Estimated by a model fitted to DFT

theta-Al2O3, N_O-Te_O pair; estimated HSE06 (remark: shallow levels aren't counted); +1/0 thermodynamic level (from VBM) 2.94 eV
diamond, Cl-on-C substitution adjacent to a single Ge atom replacing C; ML-predicted HSE06 (remark: shallow levels aren't counted); thermodynamic -1/-2 level above the valence band 4.85 eV
bixbyite In2O3 (Ia-3), Ta_In-Zn_In pair; estimated HSE06 (remark: shallow levels aren't counted); transition level for +2/+1 relative to the VBM 0.21 eV
α-quartz SiO2 (P3221), Hf_Si-N_i pair; ML-predicted HSE06 (remark: shallow levels aren't counted); ε(0/-1) referenced to the valence band edge 3.76 eV
diamond cubic Si (Fd-3m), Se on Si's site next to interstitial vanadium (V, which isn't a vacancy); estimated HSE06 (remark: shallow levels aren't counted); (+2/+1) defect level above the top of the valence band 0.12 eV
wurtzite GaN (P63mc), Hf in place of one Ga atom paired with O in place of one N atom; ML-predicted HSE06 (remark: shallow levels aren't counted); +2/0 thermodynamic level (from VBM) 3.06 eV
β-Ga2O3 (C2/m), single K interstitial as a nearest neighbour of one N atom in an interstitial position; ML-predicted HSE06 (remark: shallow levels aren't counted); +2/+1 thermodynamic level (from VBM) 1.98 eV
h-BN (P63/mmc), single W atom replacing B in the first coordination shell of O substituting for N; ML-predicted HSE06 (remark: shallow levels aren't counted); thermodynamic +3/+2 level above the valence band 0.46 eV
4H-SiC, nearest-neighbor pair of Sb on the C site and substitutional Cl on the C sublattice; ML-predicted HSE06 (remark: shallow levels aren't counted); (+1/0) level measured from the valence band maximum 2.49 eV
rutile GeO2, C_O-Cu_i pair; surrogate HSE06 (remark: shallow levels aren't counted); +6/+5 ionization level above the VBM 0.69 eV
2H-WSe2 (P63/mmc), nearest-neighbor pair of interstitial Na and a Na atom at an interstitial site; ML-estimated HSE06 (remark: shallow levels aren't counted); transition level for +2/0 relative to the VBM 1.42 eV
tungstenite (WS2) (P63/mmc), first-neighbour pair formed by the Mo_W substitutional defect and Zr on the W sublattice; surrogate HSE06 (remark: shallow levels aren't counted); -1/-2 thermodynamic level (from VBM) 0.56 eV